Properties predicted by machine learning for known or invented materials (not calculations):

- YSc8Fe3Pd6Au3 [P3m1]: ML-DFT (r2SCAN) sound velocity vT (shear mode) 2.0 km/s
- MnBiAs2O7 [C2]: ML-r2SCAN+U predicted bandgap volume deformation potential αV -0.8 eV